Provenance: each value below was estimated by a machine-learned model emulating the named method, and none was calculated or measured. Some random noise has been added.

For Ge (Fd-3m) containing substitutional Co on the Ge site and Nb occupying one Ge site as nearest neighbours, we find the estimated HSE06 binding energy (energy released when two neutral defects form a neutral pair) to be 2.3 eV.
Estimated HSE06 puts the pair binding energy (neutral charge states, negative if unbound) for one Pd atom in place of a host Si atom in the first coordination shell of the P_Si substitutional defect in SiGe (F-43m) at 1.4 eV.
In this work, the pair binding energy (neutral charge states, negative if unbound) for Mg at a site normally held by Ge in the first coordination shell of substitutional F on the Ge site in SiGe, ordered as zinc blende (the real alloy is random) at the estimated HSE06 level is 2.51 eV.
Entry for the Sc_i defect with a single vacancy as its nearest neighbour in silicon: estimated HSE06 neutral complex binding energy = 3.2 eV.
